At the ML model of a learned potential level, amorphous As$_{0.41}$Te$_{0.36}$Si$_{0.15}$Sb$_{0.08}$ shows a density (d) of 4.8 g/cc.